{"formula": "Pt2B3Fe", "sg": "Cmmm", "xc": "ML-r2SCAN meta-GGA", "unscreened plasma frequency [eV]": 3.9}
{"formula": "amorphous Te86C9H5 at 2.336 g/cm³", "xc": "ML-r2SCAN meta-GGA", "remark": "a learned potential made the glass", "static relative permittivity": 31}
{"formula": "monoclinic KMn₂O₉InAs₂", "sg": "No. 9", "xc": "ML-r²SCAN+U", "effective mass of a hole (m*h) [m₀]": 5}
{"formula": "monoclinic GaAlCaBaTe₅", "sg": "No. 4", "xc": "ML-r2SCAN meta-GGA", "electron effective mass [m₀]": 0.4}
{"formula": "Li3Zn2SbO6", "sg": "C2/m", "case": "N on O's site", "xc": "ML-r²SCAN with HSE06 band edges", "remark": "further charges may be stable", "(−1/0) thermodynamic transition level above the valence band edge [eV]": 2.0}
{"formula": "hexagonal CuPtZr", "sg": "No. 194", "xc": "ML-r2SCAN meta-GGA", "resistivity ρ at 300 K [micro-ohm cm]": 22}
{"formula": "cubic PbSe(110) on top of orthorhombic SrN₆(001)", "xc": "ML-r²SCAN+rVV10 with HSE06 band edges", "valence band offset Ev(PbSe) − Ev(SrN₆) [eV]": 2.7}
{"formula": "orthorhombic Rh₃Nb₂Ti(010)", "sg": "No. 65", "xc": "ML-r2SCAN meta-GGA", "WF [eV]": 4.3}
{"formula": "BaHgS2", "sg": "P4/nmm", "xc": "ML-r²SCAN+rVV10", "effective mass of a hole (m*h) [m₀]": 1.0}
{"formula": "film of Hf(0001) on Y₂SiO₅(1̄11)", "xc": "ML-r²SCAN+rVV10 with HSE06 band edges", "n-type Schottky barrier [eV]": 2.0}
{"formula": "cubic CoZnRb₂F₆", "sg": "No. 225", "xc": "ML-r²SCAN+U", "remark": "without LO-TO splitting", "highest optical phonon frequency at Γ [cm⁻¹]": 478}
{"formula": "Tl(0001)/1L-HfSe₂ junction", "xc": "ML-r²SCAN+rVV10", "unrelaxed work of separation W_sep [J/m²]": 0.5}
{"formula": "SnSe(010) (Cmcm) on top of tetragonal Ca₄P₂O(101), lattice match 2", "xc": "ML-r²SCAN+rVV10 with HSE06 band edges", "valence band offset Ev(SnSe) − Ev(Ca₄P₂O) [eV]": 0.4}
{"formula": "Zn₀.₃₇₅Cd₀.₆₂₅S₀.₄₃₇₅Te₀.₅₆₂₅/In₀.₂₅Al₀.₄₃₇₅Ga₀.₃₁₂₅As interface, (001) orientation, at the in-plane lattice constant of ZnTe", "xc": "ML-HSE06+SOC", "remark": "this method failed a lab check", "valence band offset Ev(Zn₀.₃₇₅Cd₀.₆₂₅S₀.₄₃₇₅Te₀.₅₆₂₅) − Ev(In₀.₂₅Al₀.₄₃₇₅Ga₀.₃₁₂₅As) [eV]": -0.4}
{"formula": "trigonal W₄Cs₂O₁₃(112̄2)", "sg": "No. 147", "xc": "ML-r2SCAN meta-GGA", "surface energy per unit area [J/m²]": 0.4}
{"formula": "trigonal Ca₂BaSe₃", "sg": "No. 164", "xc": "ML-r²SCAN and r²SCAN+rVV10", "ε∞": 5.0}
{"formula": "monoclinic YSbO₄", "sg": "No. 15", "case": "Sb vacancy migration, ion charge: 2, path: the easiest", "xc": "ML-HSE06 on a learned potential's paths", "migration barrier [eV]": 2.2}
{"formula": "iodine in gold at 700 K", "xc": "ML-r2SCAN meta-GGA", "Gibbs energy of GB segregation [eV]": -0.7}
{"formula": "amorphous La55Y45 oxynitride with 50% N", "xc": "ML-r²SCAN+rVV10", "remark": "a learned potential made the glass", "formation energy per atom (E_form) [eV/atom]": -2.5}
{"formula": "orthorhombic AlPd₉Hf₂", "sg": "No. 64", "xc": "ML-r2SCAN meta-GGA", "elastic shear modulus [GPa]": 74}
{"formula": "monoclinic Y₄SrTe₆", "sg": "No. 10", "xc": "ML-r2SCAN meta-GGA", "formation energy from the elements [eV/atom]": -1.7}
{"formula": "triclinic MoSnF₆", "sg": "No. 2", "xc": "ML-r²SCAN+U and HSE06", "ε∞": 2.8}
{"formula": "trigonal TiPd₂TlS₅", "sg": "No. 164", "xc": "ML-r2SCAN meta-GGA", "formation energy from the elements [eV/atom]": -0.7}
{"formula": "R-3m Ba2PCl(10-14) on Pnma NiSi(111)", "xc": "ML-r²SCAN+rVV10", "remark": "this method failed a lab check", "ideal work of separation (W_sep) [J/m²]": 1.6}
{"formula": "amorphous Ge₀.₈Al₀.₂O₁.₆₃N₀.₁₈ on GaN", "xc": "ML-r²SCAN with hybrid band edges", "remark": "a learned potential made the glass; this method failed a lab check", "CBO (Ge₀.₈Al₀.₂O₁.₆₃N₀.₁₈ minus GaN) [eV]": 1.1}
{"formula": "tetragonal Ge₃Si", "sg": "No. 115", "case": "Agᵢ center", "xc": "an ML model of the study of a defect (r²SCAN, against HSE06's band edges)", "remark": "further charges may be stable", "formation energy of the defect with the Fermi level at mid-gap, under growth conditions that favour it [eV]": 2.4}
{"formula": "ZnS(110) with a Nb₂AlC overlayer", "xc": "ML-r2SCAN meta-GGA", "interfacial energy [J/m²]": 0.1}
{"formula": "β-(Al₀.₆₂₅Ga₀.₃₇₅)₂O₃/β-(Al₀.₇₅Ga₀.₂₅)₂O₃ interface, (001) orientation, at the in-plane lattice constant of β-Ga₂O₃", "xc": "an ML model of a dielectric-dependent hybrid+SOC", "remark": "this method failed a lab check", "valence band offset Ev(β-Al₁.₂₅Ga₀.₇₅O₃) − Ev(β-Al₁.₅Ga₀.₅O₃) [eV]": 0.1}
{"formula": "amorphous Nb28N23Ta33Si16 at 2.786 g/cm³", "xc": "ML-r²SCAN+rVV10", "remark": "a learned potential made the glass", "modulus of elasticity [GPa]": 257}
{"formula": "CaSeSO5", "sg": "C2/c", "xc": "ML-r2SCAN meta-GGA", "electron effective mass [m₀]": 1.7}
{"formula": "TlSmS2", "sg": "R-3m", "case": "at 300 K", "xc": "ML-r²SCAN+rVV10", "lattice thermal conductivity without isotope scattering [W/m·K]": 1.9}
{"formula": "AlGaN₂(0001̄) with a Ta₂Ni overlayer", "xc": "ML-r²SCAN with HSE06 band edges", "remark": "this method failed a lab check", "n-type Schottky barrier [eV]": 1.8}